# Approximate values from a learned model for known or invented materials

Zn$_{15}$Ni (P$\bar{6}$m2) / ML-DFT-r2SCAN / bare conduction-electron plasma energy E$_p$ 7.1 eV
Rh2AuSi (P4/mmm) / ML-DFT-r2SCAN / bare conduction-electron plasma energy E$_p$ 5.6 eV
RuZr$_4$Te$_4$ (I4/m) / ML-DFT-r2SCAN / bare conduction-electron plasma energy E$_p$ 2.0 eV
Ga$_8$Rh$_3$Ho$_3$ (Immm) / ML-DFT-r2SCAN / bare conduction-electron plasma energy E$_p$ 3.1 eV
CoFe$_4$Si (P4/mmm) / ML-DFT-r2SCAN / bare conduction-electron plasma energy E$_p$ 4.2 eV
Pd$_3$Mg (Cmmm) / ML-DFT-r2SCAN / bare conduction-electron plasma energy E$_p$ 5.6 eV
GaPd$_2$SrGe (P4/nmm) / ML-DFT-r2SCAN / bare conduction-electron plasma energy E$_p$ 5.1 eV
MoV4B6 (Cmmm) / ML-DFT-r2SCAN / bare conduction-electron plasma energy E$_p$ 4.5 eV
Zn$_2$TlMg$_2$ (C2/m) / ML-DFT-r2SCAN / bare conduction-electron plasma energy E$_p$ 6.7 eV
Al$_{13}$Pd$_7$ (P3m1) / ML-DFT-r2SCAN / bare conduction-electron plasma energy E$_p$ 4.5 eV
ScCu4In2 (I4/mcm) / ML-DFT-r2SCAN / bare conduction-electron plasma energy E$_p$ 4.4 eV
Zn$_2$Pt$_2$Sc (I4/mmm) / ML-DFT-r2SCAN / bare conduction-electron plasma energy E$_p$ 5.7 eV